# A fitted model's guesses for materials that may not exist

monoclinic Eu2Mg5BiAu5 (space group Cm, #8) by ML-DFT-r2SCAN => abs. cross section per particle volume (small sphere in water, 400–700 nm) 19.6 μm²/μm³
Pd3Cu2Au4 (space group C2/m) by ML-DFT-r2SCAN => abs. cross section per particle volume (small sphere in water, 400–700 nm) 21.0 μm²/μm³
tetragonal Ti4Mn (space group I4/m, #87) by ML-DFT-r2SCAN => abs. cross section per particle volume (small sphere in water, 400–700 nm) 10.2 μm²/μm³
Au3SeF (space group P21/c) by ML-r²SCAN+rVV10 => abs. cross section per particle volume (small sphere in water, 400–700 nm) 13.8 μm²/μm³
tetragonal ScTiP4Al2 (space group P4/mmm, #123) by ML-DFT-r2SCAN => abs. cross section per particle volume (small sphere in water, 400–700 nm) 10.7 μm²/μm³
SmGa2Si2 (space group I4/mmm) by ML-DFT-r2SCAN => abs. cross section per particle volume (small sphere in water, 400–700 nm) 10.9 μm²/μm³
Ti7TlSn4 (space group Pm) by ML-DFT-r2SCAN => abs. cross section per particle volume (small sphere in water, 400–700 nm) 14.8 μm²/μm³
HfZrCo2 (space group P4/mmm) by ML-DFT-r2SCAN => abs. cross section per particle volume (small sphere in water, 400–700 nm) 10.7 μm²/μm³
orthorhombic TiAgAl (space group Imm2, #44) by ML-DFT-r2SCAN => abs. cross section per particle volume (small sphere in water, 400–700 nm) 17.1 μm²/μm³
tetragonal MgSn4 (space group I4/mmm, #139) by ML-DFT-r2SCAN => abs. cross section per particle volume (small sphere in water, 400–700 nm) 10.3 μm²/μm³
monoclinic Ca2Ir2Ge2N (space group C2/m, #12) by ML-DFT-r2SCAN => abs. cross section per particle volume (small sphere in water, 400–700 nm) 18.2 μm²/μm³
Au8In2Sr (space group Immm) by ML-DFT-r2SCAN => abs. cross section per particle volume (small sphere in water, 400–700 nm) 22.0 μm²/μm³
tetragonal PSrCaAg (space group P4mm, #99) by ML-DFT-r2SCAN => abs. cross section per particle volume (small sphere in water, 400–700 nm) 18.1 μm²/μm³
Ba5SrAs4 (space group Immm) by ML-r²SCAN+rVV10 => abs. cross section per particle volume (small sphere in water, 400–700 nm) 8.74 μm²/μm³
tetragonal SrBa2GaGe (space group P4/nmm, #129) by ML-DFT-r2SCAN => abs. cross section per particle volume (small sphere in water, 400–700 nm) 20.9 μm²/μm³
rhombohedral La3TaGa2Pd6Pt15 (space group R3m, #160) by ML-DFT-r2SCAN => abs. cross section per particle volume (small sphere in water, 400–700 nm) 12.8 μm²/μm³
Na2Y2CuHg2 (space group I4/mmm) by ML-DFT-r2SCAN => abs. cross section per particle volume (small sphere in water, 400–700 nm) 29.0 μm²/μm³
rhombohedral BaCo6Bi12 (space group R-3m, #166) by ML-DFT-r2SCAN => abs. cross section per particle volume (small sphere in water, 400–700 nm) 11.0 μm²/μm³
orthorhombic Sc5VRu6 (space group Cmmm, #65) by ML-DFT-r2SCAN => abs. cross section per particle volume (small sphere in water, 400–700 nm) 11.6 μm²/μm³
tetragonal Sc3Mo12Zr (space group P4/mmm, #123) by ML-DFT-r2SCAN => abs. cross section per particle volume (small sphere in water, 400–700 nm) 11.0 μm²/μm³
tetragonal SrYRu2In (space group I-4m2, #119) by ML-DFT-r2SCAN => abs. cross section per particle volume (small sphere in water, 400–700 nm) 15.2 μm²/μm³
orthorhombic PdCo3Y2 (space group Pmc2_1, #26) by ML-DFT-r2SCAN => abs. cross section per particle volume (small sphere in water, 400–700 nm) 14.2 μm²/μm³
monoclinic SrIrSi2 (space group P2_1/m, #11) by ML-DFT-r2SCAN => abs. cross section per particle volume (small sphere in water, 400–700 nm) 16.4 μm²/μm³
cubic Ca6InSn3O10 (space group Pm-3m, #221) by ML-r²SCAN+rVV10 => abs. cross section per particle volume (small sphere in water, 400–700 nm) 5.53 μm²/μm³